# ML estimates (not calculations)

(0001) GaInPdSr surface [R3m, no. 160] by ML-DFT (r2SCAN) → surface energy per unit area 0.8 J/m²
Pb3Ti on amorphous HfSiO4 by ML-DFT (r2SCAN) (remark: a learned potential made the glass; this method failed a lab check) → effective work function 4.2 eV
amorphous S92Fe5Ge3 oxide by ML-r2SCAN+rVV10 (remark: a learned potential made the glass) → per-atom formation energy -1.7 eV atom⁻¹
Co2FeS3 [Imm2], (010) surface by ML-RPBE → ΔE_H (RPBE) 0.4 eV
arsenic trioxide (As2O3) [R-3c, no. 167] by ML-DFT (r2SCAN) → total (electronic + ionic) dielectric constant 7
MgU4Fe3Br8O8 [P-43m] by ML-hybrid DFT (HSE06) → estimated bandgap energy 2.4 eV
film of cubic ScAs(100) on orthorhombic SrCO3(001) by ML-r2SCAN+rVV10 (remark: this method failed a lab check) → work of interfacial separation 0.5 J/m²
Ta0.7Y0.3O2.2 on Ga2AsSb by ML-r2SCAN with hybrid band edges (remark: a learned potential made the glass; this method failed a lab check) → conduction-edge offset (insulator relative to the semiconductor) 1.9 eV
(211) TiZr2Si2 surface [P4/mbm, no. 127] by an ML model of the study of adsorption in HSE06 (starting from r2SCAN's structures) → HSE06 adsorption energy of H -1.4 eV
TiBi3Li3Se8 [R-3m, no. 166] by ML-r2SCAN+rVV10 → compression modulus 41 GPa
Cu2CaO4 [I41/a, no. 88], Ca–Cu antisite pair, charge: 0 by ML-DFT (r2SCAN) → defect formation energy E_form of a closely spaced antisite pair 4.2 eV
crystalline Zr3HfN4/HfO2 interface, with 4.5 O/nm² at the interface by ML-DFT (r2SCAN) (remark: a learned potential made the glass) → rigid work of separation 4.9 J/m²
La0.8P0.2O1.7 on GaN by ML-r2SCAN with hybrid band edges (remark: a learned potential made the glass; this method failed a lab check) → conduction-edge offset (insulator relative to the semiconductor) 2.4 eV
Sr4MoO6 [R-3c] by ML-r2SCAN+rVV10 → estimated bandgap energy 0.4 eV
TiRuLi [Ima2], (110) surface by ML-DFT (r2SCAN) → E_vac − E_F 3.3 eV
VBa2SbO [P21/m, no. 11], temperature: 300 K by ML-r2SCAN+rVV10 → isotope-pure lattice thermal conductivity (LTC) 3.0 W/mK
CdTiO3 [Pnma], (001) surface by ML-DFT (r2SCAN) → surface energy per unit area 1.1 J/m²
amorphous As44Ge18Te32S6 by ML-r2SCAN+D3 (remark: a learned potential made the glass) → estimated band gap excluding tail states 1.1 eV
cubic IrAs3(110)/cubic C(110) heterojunction, lattice match 2 by ML-r2SCAN+rVV10 with HSE06 band edges → valence band offset of the film with respect to the substrate 1.6 eV
a-SiO2-Ga2O3 (molar ratio 83.7:16.3) by ML-DFT (r2SCAN) (remark: a learned potential made the glass) → static dielectric constant ε_0 5.0
F-43m BP(110) on P42/mnm SnO2(100) by ML-r2SCAN+rVV10 with HSE06 band edges → valence band offset of the film with respect to the substrate 2.7 eV
(10-11) Al2NiSe4 surface [R-3m, no. 166], from the bulk band edges by ML-r2SCAN+rVV10 → ionization energy 5.3 eV
Ti3Y4O12 [R-3, no. 148], Cl-on-O substitution by an ML model of the study of a defect (r2SCAN, against HSE06's band edges) (remark: further charges may be stable) → ΔH_f of the defect at E_F = E_VBM + E_g/2 in its most favorable growth limit 0.8 eV
PdIn5MgHfBa9 [P-3m1, no. 164] by ML-DFT (r2SCAN) → compression modulus 22 GPa
Fe7S [Im-3m, no. 229], Vac_Fe migration, path: the easiest by ML-r2SCAN on a learned potential's paths → E_m 0.6 eV
CoTlRb2F6 [R-3m, no. 166] by ML-hybrid DFT (HSE06) → high-frequency dielectric constant 2.6
FeZrN2 [R-3m] by ML-DFT (PBEsol) → electrical resistivity at 300 K 60 μΩ-cm
Sc2ZrO5 [Cc] by ML-hybrid DFT (HSE06) → estimated bandgap energy 5.9 eV
amorphous Ge27S28Se30Te15 by ML-r2SCAN with HSE06's shift (remark: a learned potential made the glass; this method failed a lab check) → estimated Tauc band gap 1.5 eV
AsCuO3 [P4/mbm] by ML-hybrid DFT (HSE06) → estimated bandgap energy 0.3 eV
Li4Ta3NbO12 [R3], Li migration by the interstitial mechanism, charge: 1, path: the easiest by ML-HSE06 on a learned potential's paths → E_m 0.7 eV
Zr3Ag/HfSiO4 interface by ML-DFT (r2SCAN) (remark: a learned potential made the glass) → rigid work of separation 2.0 J/m²